{"formula": "AlAs0.875P0.125/Ge on GaP(001)", "xc": "ML-HSE06 + SOC", "remark": "this method failed a lab check", "electron barrier from the first layer into the second [eV]": 0.32}
{"formula": "LaSr on amorphous SiO2", "xc": "ML-r2SCAN", "remark": "a learned potential made the glass; this method failed a lab check", "effective work function [eV]": 2.90}
{"formula": "In0.5Al0.5As0.5625Sb0.4375/Al0.6875Ga0.3125Sb on GaSb(001)", "xc": "ML-HSE06 + SOC", "remark": "this method failed a lab check", "hole barrier from the first layer into the second [eV]": -0.24}
{"formula": "rhombohedral La2Ag12Ga7", "sg": "R-3m, No. 166", "xc": "ML-r2SCAN", "shear modulus [GPa]": 27.5}